# Estimates from a network trained on simulations for materials that may not exist (not first-principles results)

Task: estimate the ML-r2SCAN+rVV10 with HSE06 band edges result for a P$\bar{3}$m1 Mg$_{3}$Sb$_{2}$ (0001)/C2/c SrAl$_{4}$O$_{7}$ (100) heterostructure.
Answer: valence band offset (Mg$_{3}$Sb$_{2}$ relative to SrAl$_{4}$O$_{7}$) 4.56 eV